formula, symmetry, case, theory, remark, result
magnesium zirconate (MgZrO3), R3c, -, ML-DFT (r2SCAN), -, r2SCAN-BTE orientationally averaged lattice thermal conductivity at 300 K in the isotopically pure limit 10.9 W m⁻¹ K⁻¹
Te(10-10)/CuAl(001) junction, -, -, ML-r2SCAN+rVV10, this method failed a lab check, interfacial work of separation 1.55 J m-2
CaSrSi, Pnma, palladium substitutional on strontium, ML-hybrid DFT (HSE06), further charges may be stable, charge-state transition level (0/-) referenced to the VBM 0.27 eV
magnesium metagermanate (MgGeO3), R-3, (2-1-13) facet, ML-DFT (r2SCAN), -, valence band maximum below the vacuum level 7.11 eV
Ta4As3, I-43d, -, ML-DFT (r2SCAN), -, estimated band gap 0.00 eV
Cs2FrTlF4, P2/m, -, ML-DFT (r2SCAN), -, valence-band hole effective mass 2.24 m0
KNa3Pa2Ta2O12, P-1, -, ML-DFT (r2SCAN), -, bulk elastic modulus 99 GPa
YAl2Si2 (10-11) surface, P-3m1, -, ML-RPBE, -, RPBE adsorption energy of C 3.01 eV
"amorphous SiO2/HfO2 with an oxide layer of 50% La and 50% Rb, at 3.6×10¹⁴ cations/cm²", -, -, ML-DFT (r2SCAN), a learned potential made the glass; this method failed a lab check; the HfO2 is largely crystalline, gate threshold voltage shift -1.364 V
Fm-3m CaSe(100) on P63/mmc SrIn2P2(0001), -, -, ML-r2SCAN+rVV10 with HSE06 band edges, -, valence-band offset (CaSe minus SrIn2P2) -1.71 eV
CaCuMg30O32, P4/mmm, "copper antisite on the calcium site, at the chemical potential limit most favorable to the defect", ML-r2SCAN with HSE06 band edges, further charges may be stable, defect formation enthalpy with the Fermi energy at midgap -0.24 eV
MnTe(0001)/ThO2(110), -, -, ML-r2SCAN+rVV10 with HSE06 band edges, -, valence-band offset (MnTe minus ThO2) 0.29 eV
Zr5Ag4 (10-10) surface, P6_3/mcm, -, ML-RPBE, -, ΔE_H2O* (RPBE) -0.80 eV
K6ZnGaAsS4, P1, -, ML-DD-r2SCANH with spin-orbit coupling, -, estimated band gap 3.16 eV
Ta2Co2In, P4/mbm, -, ML-DFT (r2SCAN), -, shear modulus G 95 GPa
Tc3Ni/ZrO2, -, -, ML-DFT (r2SCAN), a learned potential made the glass, unrelaxed W_sep 2.49 J m-2
Nb8C7, P4_332, -, ML-DFT (r2SCAN), -, α_V/3 at 300 K 5.3 ppm/K
Y2Sb2B3N3Te6, P3, -, ML-r2SCANh, -, ε_∞ 9.5
Ru2Si, Fm-3m, -, "ML-r2SCAN, quasi-harmonic to first order", -, r2SCAN-calculated average linear thermal expansivity at T = 300 K 7.4 ppm/K
Rh(001)/YAlO3(001) (orthorhombic perovskite type), -, -, ML-r2SCAN+rVV10, this method failed a lab check, interfacial work of separation 1.85 J m-2
GaRe/ZrO2, -, -, ML-DFT (r2SCAN), a learned potential made the glass, unrelaxed W_sep 0.91 J m-2
LaAgAl2 (0001) surface, R-3m, -, ML-DFT (r2SCAN), -, workfunction 2.47 eV
Fm-3m BaO(100) on R-3m RbErS2(0001), -, -, ML-r2SCAN+rVV10, this method failed a lab check, interfacial work of separation 0.25 J m-2
Li2Al2SiGeSe8, P-1, (1-12) surface, ML-DFT (r2SCAN), -, surface energy σ 0.33 J m-2